## PtTe2/GaTe monolayer
ML-r2SCAN+rVV10 with HSE06 band edges results
remark: this method failed a lab check
ΦBn: 0.79 eV

## AuIn2(111)/MoSi2N4 monolayer
ML-r2SCAN+rVV10 with HSE06 band edges results
remark: this method failed a lab check
ΦBn: 0.26 eV

## monolayer GeSe on CuZn(110)
ML-r2SCAN+rVV10 with HSE06 band edges results
remark: this method failed a lab check
ΦBn: 0.97 eV

## AuIn2(111)/GaS monolayer
ML-r2SCAN+rVV10 with HSE06 band edges results
remark: this method failed a lab check
ΦBn: 0.60 eV

## monolayer MoS2 on RhTe2
ML-r2SCAN+rVV10 with HSE06 band edges results
remark: this method failed a lab check
ΦBn: 0.81 eV

## CuZn(110)/MoSi2N4 monolayer
ML-r2SCAN+rVV10 with HSE06 band edges results
remark: this method failed a lab check
ΦBn: 0.86 eV

## TaN(100)/SnO monolayer
ML-r2SCAN+rVV10 with HSE06 band edges results
remark: this method failed a lab check
ΦBn: 1.52 eV

## Zr(10-10)/WS2 monolayer
ML-r2SCAN+rVV10 with HSE06 band edges results
remark: this method failed a lab check
ΦBn: 0.75 eV